Estimated by a model fitted to DFT

Calculations on B2 HoMg(100) grown on B2 ErMg(111) with surrogate r2SCAN+rVV10 yield a work of separation of 2.13 J/m².
Calculations on Os(0001) on La2SiO5(100) with surrogate r2SCAN+rVV10 (remark: this method failed a lab check: a work of adhesion's change between two substrates) yield a work of separation of 1 J/m².
Calculations on Fm-3m NbN(100) on Fm-3m GeTe(111) with surrogate r2SCAN+rVV10 (remark: this method failed a lab check: work of separation) yield a work of separation of 0.97 J/m².
With surrogate r2SCAN+rVV10, we obtain for R-3m SrCN2(01-12) on P4mm BaTiO3(110) a work of separation of 1.32 J/m².
Calculations on Fe(110) on Li-terminated LiAlO2(101) with surrogate r2SCAN+rVV10 (remark: this method failed a lab check: a work of adhesion's change between two substrates) yield a work of separation of 1 J/m².
With surrogate r2SCAN+rVV10, we obtain for rhombohedral NaHoS2(10-14) grown on cubic BaSnO3(100) a work of separation of 1.88 J/m².
Calculations on hexagonal Pd2Si(0001) grown on rhombohedral Ca2Pt3O8(0001) with surrogate r2SCAN+rVV10 (remark: this method failed a lab check: work of separation) yield a work of separation of 1.61 J/m².
Calculations on cubic CaSe(100) grown on cubic MgAl2O4(100) with surrogate r2SCAN+rVV10 yield a work of separation of 1.4 J/m².
With surrogate r2SCAN+rVV10, we obtain for Pm-3m AuZn(110) on I4/mmm Y2BiO2(103) a work of separation of 1.3 J/m².
With surrogate r2SCAN+rVV10, we obtain for cubic Cs2TeCl6(110) grown on antifluorite Na2Te(110) a work of separation of 0.26 J/m².
Calculations on tetragonal CoPt(100) grown on tetragonal MgF2(110) with surrogate r2SCAN+rVV10 (remark: this method failed a lab check: work of separation) yield a work of separation of 0.62 J/m².
Calculations on delafossite PtCoO2(0001) grown on hexagonal CuAlO2(11-20) with surrogate r2SCAN+rVV10 (remark: this method failed a lab check: work of separation) yield a work of separation of 2.68 J/m².
With surrogate r2SCAN+rVV10, we obtain for hexagonal Ti2AlC(0001) grown on tetragonal CoGa3(111) a work of separation of 3.9 J/m².
With surrogate r2SCAN+rVV10, we obtain for Cmcm Fe3Al2Si4(010) on Pm-3n W(110) a work of separation of 5.42 J/m².
With surrogate r2SCAN+rVV10, we obtain for hexagonal Be(0001) grown on rhombohedral RbHoO2(0001) (remark: this method failed a lab check: work of separation) a work of separation of 0.43 J/m².
With surrogate r2SCAN+rVV10, we obtain for tetragonal SrNb4O6(001) grown on AlB2-type ThNi2(0001) a work of separation of 1.68 J/m².